Within ML-r2SCAN, quasi-harmonic to first order, La3AlN (space group Pm-3m) is found to have an αV/3 at room temperature (r2SCAN) of 8.1 ppm/°C.
Cu2 P3 Zr2 (space group C2/m) was studied in ML-r2SCAN, quasi-harmonic to first order, where its αV/3 at room temperature (r2SCAN) equals 11.5 ppm/°C.
Mg2 S3 Zn1 (space group Cmc21) was studied in ML-r2SCAN+rVV10, where its direction-averaged coefficient of linear thermal expansion (CLTE) at room temperature equals 5.4 ppm/°C.
Hf3 N3 Y1 (space group P21/m) was studied in ML-r2SCAN, quasi-harmonic to first order, where its αV/3 at room temperature (r2SCAN) equals 6.4 ppm/°C.
In2 Ti1 Zr2 (space group C2/m) was studied in ML-r2SCAN, where its direction-averaged coefficient of linear thermal expansion (CLTE) at room temperature equals 9.8 ppm/°C.
Within ML-r2SCAN, quasi-harmonic to first order, In1 Nb2 Zr1 (space group I4/mmm) is found to have an αV/3 at room temperature (r2SCAN) of 7.8 ppm/°C.
Within ML-r2SCAN, Al1 Ba5 Bi10 Pd2 (space group I4mm) is found to have a direction-averaged coefficient of linear thermal expansion (CLTE) at room temperature of 17.6 ppm/°C.
Li3 Se3 Y1 (space group R-3) was studied in ML-r2SCAN+rVV10, where its direction-averaged coefficient of linear thermal expansion (CLTE) at room temperature equals 17.5 ppm/°C.
Ir2B (space group Pnnm) was studied in ML-r2SCAN, quasi-harmonic to first order, where its αV/3 at room temperature (r2SCAN) equals 6.9 ppm/°C.
Within ML-r2SCAN+rVV10, quasi-harmonic to first order, Cs2 S1 Se2 Sn1 (space group C2/m) is found to have an αV/3 at room temperature (r2SCAN) of 28.1 ppm/°C.
Ca2 Cu3 Ni3 Zn12 (space group P2/m) was studied in ML-r2SCAN, where its direction-averaged coefficient of linear thermal expansion (CLTE) at room temperature equals 17.1 ppm/°C.
Cu10 In5 O30 Ru3 Sr2 (space group C2) was studied in ML-r2SCAN, where its direction-averaged coefficient of linear thermal expansion (CLTE) at room temperature equals 8.0 ppm/°C.
KCoPO4·H2O (space group Pc) was studied in ML-r2SCAN+U, where its direction-averaged coefficient of linear thermal expansion (CLTE) at room temperature equals 17.5 ppm/°C.
Within ML-r2SCAN, C1 Ge1 V2 (space group P63/mmc) is found to have a direction-averaged coefficient of linear thermal expansion (CLTE) at room temperature of 8.1 ppm/°C.
Within ML-r2SCAN, Ir3 Te5 (space group P63/mcm) is found to have a direction-averaged coefficient of linear thermal expansion (CLTE) at room temperature of 9.7 ppm/°C.
Bi2 In1 Pd8 (space group Immm) was studied in ML-r2SCAN, quasi-harmonic to first order, where its αV/3 at room temperature (r2SCAN) equals 14.7 ppm/°C.